Crystal  Space group  System  Functional  Remark  Result
orthorhombic PbDyCuSe3  Pnma, No. 62  -  ML-r2SCAN  -  static εr 37.3
β-Al1.25Ga0.75O3/β-Al1.25In0.5Ga0.25O3, (−201) orientation, at the in-plane lattice constant of β-AlIn0.25Ga0.75O3  -  -  an ML model of a dielectric-dependent hybrid + SOC  this method failed a lab check  ΔEc (β-Al1.25In0.5Ga0.25O3 relative to β-Al1.25Ga0.75O3) -0.43 eV
orthorhombic Si3Ge3Sb4S12  Pma2, No. 28  P_Si  ML-HSE06  further charges may be stable  (0/-) acceptor level above the valence band 1.20 eV
monoclinic Ca2Si2As3P  C2, No. 5  Ca–As antisite pair, charge: 0  ML-r2SCAN  -  energy cost of swapping two nearby atoms 3.08 eV
Nb3Si on top of a-Al2O3, interfacial oxygen 2 nm⁻²  -  -  ML-r2SCAN  a learned potential made the glass  work of adhesion Wad for rigid separation 2.43 J m⁻²
glassy germanium-tellurium-sulfur (25 at.% Ge, 9 at.% Te and 66 at.% S)  -  -  ML-r2SCAN  a learned potential made the glass  static relative permittivity εr 6.73
Mo3Pt on top of a-ZrO2  -  -  ML-r2SCAN  a learned potential made the glass; this method failed a lab check  eWF 4.17 eV
glassy gallium-silicon-tellurium-selenium (4 at.% Ga, 13 at.% Si, 12 at.% Te and 71 at.% Se)  -  -  ML-r2SCAN+D3  a learned potential made the glass  predicted energy gap excluding band tails 1.46 eV
rutile cobalt(II) fluoride (101) on a 6H silicon carbide (10-10) substrate  -  -  ML-r2SCAN+rVV10 with HSE06 band edges  -  ΔEv (CoF2 relative to SiC) -1.11 eV
1T-TaSe2/ML zirconium triselenide junction  -  -  ML-r2SCAN+rVV10  -  work of adhesion W_adh for rigid separation 0.30 J m⁻²
(10-10) hexagonal KYTe2 surface  P6_3/mmc, No. 194  from the bulk band edges  ML-HSE06  -  ionization potential 4.66 eV
orthorhombic Pb7Bi  Cmmm, No. 65  -  ML-r2SCAN  -  resistivity ρ at 300 K 49 μΩ·cm